SrPd$_4$Ni$_8$ [I4/mmm, No. 139]
functional: ML-r2SCAN
single-crystal elastic constant C44: 65 GPa